Output of a DFT surrogate for real and hypothetical materials

We ran ML-DFT (r2SCAN) on SnYAlO4 (space group P2_12_12_1, no. 19) and found that its shear modulus is 50 GPa.